* ZnMgTe2 [Pmn21], at 300 K: ML-r2SCAN+rVV10 wave-like tunneling share of κL in percent 1
* iron ditelluride [Pnnm], at 300 K: ML-r2SCAN wave-like tunneling share of κL in percent 0